Estimated by a model fitted to DFT

Q: What does ML-HSE06 give for Ti on the Hf sublattice and an extra Cu atom between lattice sites on neighbouring sites in monoclinic HfO2 (remark: shallow levels aren't counted)?
A: The -1/-2 level relative to the VBM is 5.28 eV.

Task: estimate the ML-estimated HSE06 result for a single Ge atom replacing C next to Ge substituting for C in 4H-SiC (P63mc) (remark: shallow levels aren't counted).
Answer: +1/0 ionization level above the VBM 0.7 eV

Task: estimate the estimated HSE06 result for F on the O sublattice with As occupying one Al site as its nearest neighbour in alpha-Al2O3 (R-3c) (remark: shallow levels aren't counted).
Answer: ε(+2/+1) above the valence band maximum 3.1 eV

Q: What does surrogate HSE06 give for As substituting for Si next to P occupying one O site in quartz (SiO2) (P3221) (remark: shallow levels aren't counted)?
A: The transition level for +2/+1 relative to the VBM is 1.57 eV.

Task: estimate the ML-HSE06 result for the P_Ga-Ta_Ga complex in hexagonal GaN (remark: shallow levels aren't counted).
Answer: +3/+2 ionization level above the VBM 1.87 eV